Rough figures, taken from calculations and perturbed at random

AlAs in F-43m, migration of interstitial S, zinc-blende, charge 0
functional: approximate HSE06
migration barrier (in all three dimensions): 0.8 eV

β-Ga2O3 in C2/m, zirconium on the gallium site next to the oxygen vacancy
functional: approximate HSE06
transition level above valence band (+1/0): 4.08 eV